Predictions of a model fitted to DFT for possibly hypothetical materials (not first-principles results).

Al1 Au2 W3 [Pmma] was studied in ML-r2SCAN, where its bulk modulus equals 216 GPa.
The (100) surface of ThSb [Fm-3m] was studied in ML-r2SCAN+rVV10, where its work function φ equals 3.5 eV.
Within ML-r2SCAN, without spin-orbit coupling, over all directions, Ag1 Al1 O2 [C2/m] is found to have a conduction-band effective mass of 0.5 m_e.
Within ML-r2SCAN, the (110) face of Au1 Cu2 [Pnma] is found to have a work function φ of 4.7 eV.
Within ML-r2SCAN, a V_Se^× center in Cu1 Ga1 Mn1 Se3 [Cc] (Se-rich) is found to have a formation energy of 2.8 eV.
Within ML-RPBE, the (110) face of As3 Ge1 Si4 [P-43m] is found to have a DFT-RPBE OH adsorption energy of -0.9 eV.
MnTi2P3 [C2/m] was studied in ML-r2SCAN, where its bulk modulus equals 115 GPa.
Within ML-r2SCAN+rVV10, amorphous 42.7ZnO–41.6ZrO2–12.4Ga2O3–3.4SnO2 (mol%) (remark: a learned potential made the glass) is found to have a ΔE_form of -2.6 eV/atom.
Within ML-r2SCAN, amorphous Sb88Y12 oxynitride with 30% N (remark: a learned potential made the glass) is found to have an estimated E_gap (incl. tail states) of 2.1 eV.
Within ML-r2SCAN, F6 Sn2 Zn1 [P21/c] is found to have a conduction-band effective mass of 1.3 m_e.
I41md NbAs(001) on P21/c Mg3P2O8(011) was studied in ML-r2SCAN+rVV10 with HSE06 band edges (remark: this method failed a lab check), where its ΦBn equals 2.4 eV.
P-4m2 InGaSb2(001) [zincblende (100)] on F-43m GaAs(100) was studied in ML-r2SCAN+rVV10 with HSE06 band edges, where its valence band discontinuity ΔEv (positive if higher in InGaSb2) equals 0.4 eV.
CsSc3O5 [P-6m2] was studied in ML-r2SCAN, where its static dielectric constant equals 16.
Within ML-r2SCAN+rVV10 with HSE06 band edges, Fm-3m ThP(100) deposited on C2/c BeP2(110) (remark: this method failed a lab check) is found to have a ΦBn of 0.7 eV.
Within ML-DD-RSH-CAM, Sn on Se's site in Mg15Te4Se11 [P21] (remark: further charges may be stable) is found to have a (+/0) thermodynamic transition level above the valence band edge of 1.7 eV.
Within ML-r2SCAN, quasi-harmonic to first order, Cd2Ni3O5 [P63/mcm] is found to have a mean linear thermal expansion coefficient at 300 K from r2SCAN of 10 ppm/K.
Within ML-HSE06, Mg1 Na2 O4 [I41/a] is found to have an electronic dielectric constant of 2.5.
Within ML-r2SCAN, Ni2AgCu2Ga2 [C2/m] is found to have a ΔEf of -0.1 eV/atom.
Within ML-r2SCAN+rVV10, amorphous Sn75Al16In9 oxide (remark: a learned potential made the glass) is found to have a dens. of 6.2 g/cm3.
Within ML-r2SCAN, Ba2 Bi1 O6 Ru1 [P63/mmc] is found to have a conduction-band effective mass of 3 m_e.
Rh(001) on Ga2O3(100) (β-gallia structure) was studied in ML-r2SCAN+rVV10 (remark: this method failed a lab check), where its reversible work per unit area to separate the interface into two free surfaces equals 1.2 J/m2.
GaAlTe3 [Cc] was studied in ML-r2SCAN+rVV10, where its average lattice thermal conductivity κL at 300 K without isotope scattering (Boltzmann transport equation, r2SCAN) equals 4 W/mK.
InP/Al0.625Ga0.375As on GaAs(001) was studied in ML-HSE06 with spin–orbit coupling (remark: this method failed a lab check), where its valence band discontinuity ΔEv (positive if higher in InP) equals 0.0 eV.
Within ML-HSE06, Al6 Ho1 O18 Sc1 Sr6 [R-3] is found to have an electronic dielectric constant of 3.0.